The (111) facet of TlCs2CuO5 [P4/mmm] was studied in ML-DFT-r2SCAN, where its work function equals 4.13 eV.

Within ML-DFT-r2SCAN, SrBiO3 [Pnnm] (remark: without LO-TO splitting) is found to have a highest zone-center phonon of 543 cm-1.

VO[LaO2(OH)2] [P-1] was studied in ML-r2SCAN+U+rVV10, where its bulk modulus equals 73 GPa.

AlAs/GaAs0.8125Sb0.1875 on GaP(110) was studied in ML-HSE06+SOC (remark: this method failed a lab check), where its electron barrier from the first layer into the second equals 0.27 eV.

Within ML-DFT-r2SCAN, the (011) facet of BaTb2PdO5 [Pnma] (from the bulk band edges) (remark: 4f levels left out) is found to have an ionization potential of 3.98 eV.

Within ML-DFT-r2SCAN, YScTe2Se2 [C2/c] is found to have an electronic permittivity by r2SCAN of 11.2.

amorphous strontium tantalum oxide (Sr0.58Ta0.42O1.63) was studied in ML-r2SCAN+rVV10 (remark: a learned potential made the glass), where its formation energy equals -3.25 eV/atom.

Within ML-DFT-HSE06, the (100) surface of BaCaCuS3 [C2/m] (from the bulk band edges) is found to have an ionization potential of 4.79 eV.

Ca(110) (Fm-3m) on top of MgAl2O4(110) (Fd-3m), fit 2 was studied in ML-r2SCAN+rVV10 with HSE06 band edges (remark: this method failed a lab check), where its electron barrier equals 2.24 eV.

Within ML-DFT-r2SCAN, a dilute Si solute in calcium [P6/mmm] is found to have a heat of solution from its element of -0.59 eV.

Within ML-DFT-r2SCAN, Sc5In2Si4Ni2Ag [P4mm] is found to have a resistivity at 300 K of 35.5 μΩ cm.

Within ML-r2SCAN with HSE06 band edges, a film of TaB on Ga2AsP(110) (remark: this method failed a lab check) is found to have an electron barrier of 0.92 eV.

Ag and Y on each other's sites in BaYAg10 [Pmmm] (charge: 0) was studied in ML-DFT-r2SCAN, where its energy to exchange two nearby atoms equals 1.12 eV.

Te_{Si} in sinoite (disilicon dinitride oxide) was studied in an ML model of the study of a defect (r2SCAN, against HSE06's band edges) (remark: further charges may be stable), where its defect's formation energy in mid-gap, under the growth that favours it equals 6.62 eV.

Ba9Tl2Bi3P7 [P212121] was studied in ML-r2SCAN+rVV10, where its shear modulus equals 19.9 GPa.

monolayer BiOCl on Tl(10-10) was studied in ML-r2SCAN+rVV10, where its unrelaxed work of separation equals 0.30 J/m².

Within ML-r2SCAN+rVV10, the (010) facet of NaEuPS4 [P21/m] is found to have an ionization potential of 3.71 eV.

Within ML-DFT-PBEsol, the (110) surface of Ba2RhH2 [I4/mmm] is found to have a work function of 2.21 eV.

Within ML-r2SCAN+rVV10, monolayer HfS2 on Ni(111) is found to have a unrelaxed work of separation of 1.34 J/m².

Li6Ti2O7 [P21/c] was studied in ML-DFT-r2SCAN, where its predicted band gap equals 3.78 eV.

Within ML-DFT-r2SCAN, the (201) facet of TlBS2 [P4/mbm] is found to have an ionization potential of 5.33 eV.

Within ML-r2SCAN+rVV10 with HSE06 band edges, Al3Sc(111) on Nb2O5(111) (B-type pentoxide structure) is found to have an electron barrier of 0.29 eV.

Within ML-r2SCAN+rVV10, bilayer Zr2PTe2 (remark: this method failed a lab check) is found to have a work of separation of 0.361 J/m².

the SnS monolayer/Pb(110) interface was studied in ML-r2SCAN+rVV10, where its unrelaxed work of separation equals 0.48 J/m².

largely disordered NiTi on amorphous ZrO2 with 4.5 O/nm² between them was studied in ML-DFT-r2SCAN (remark: a learned potential made the glass), where its unrelaxed work of separation equals 4.19 J/m².

amorphous tantalum titanium tellurium tin oxide (Ta0.58Ti0.24Te0.14Sn0.04O2.29) was studied in ML-r2SCAN+rVV10 (remark: a learned potential made the glass), where its Young's modulus equals 89 GPa.

Within ML-DFT-r2SCAN, the (11-28) facet of YPd3Ga2 [P6/mmm] is found to have a work function of 4.14 eV.

C7H7NO4S [P21/c] was studied in ML-r2SCAN, quasi-harmonic to first order, where its mean linear thermal expansion at 300 K by r2SCAN equals 21.2 10⁻⁶/K.

Within ML-DFT-r2SCAN, In3NiPt6Rh2 [Cmmm] is found to have a formation energy of -0.37 eV/atom.

Within ML-r2SCAN, quasi-harmonic to first order, Sc3KSi2 [P63/mmc] is found to have a mean linear thermal expansion at 300 K by r2SCAN of 13.7 10⁻⁶/K.

Sr4PtTi3O12 [P4/mnc] was studied in ML-DFT-r2SCAN (remark: without LO-TO splitting), where its highest zone-center phonon equals 855 cm-1.

Within ML-DFT-r2SCAN, K4(H6TeO6)(P4O12)·2H2O [C2/c] is found to have an electron effective mass of 1.08 m_e.